Estimated by a model fitted to DFT

NiAl (110) bonded to V-terminated V2AlC (0001) (211 MAX structure)
functional: ML-estimated r2SCAN+rVV10
remark: this method has passed no lab check, and failed one on pairs that react
separation work: 4.4 J/m2

ScNi2 (110) on a Pt2Ge3 (100) substrate
functional: ML-estimated r2SCAN+rVV10
ideal work of separation (W_sep): 3.8 J/m2

La (001) bonded to NaCl (001) (rock salt structure)
functional: ML-estimated r2SCAN+rVV10
remark: this method failed a lab check: a work of adhesion's change between two substrates
separation work: 0.3 J/m2

Nb2C (100) on a Mg2SiO4 (100) substrate
functional: ML-estimated r2SCAN+rVV10
remark: this method failed a lab check: work of separation
ideal work of separation (W_sep): 2.5 J/m2

ErSb (100) on a Na3AgO2 (110) substrate
functional: ML-estimated r2SCAN+rVV10
remark: this method failed a lab check: work of separation
ideal work of separation (W_sep): 1 J/m2

W5Si3 (101) on an YbIn (111) substrate
functional: ML-estimated r2SCAN+rVV10
ideal work of separation (W_sep): 2.8 J/m2

orthorhombic CsPbBr3 (010) on a PtP2 (100) substrate
functional: ML-estimated r2SCAN+rVV10
ideal work of separation (W_sep): 0.6 J/m2

AgAlS2 (110) on a NaF (100) substrate
functional: ML-estimated r2SCAN+rVV10
ideal work of separation (W_sep): 0.4 J/m2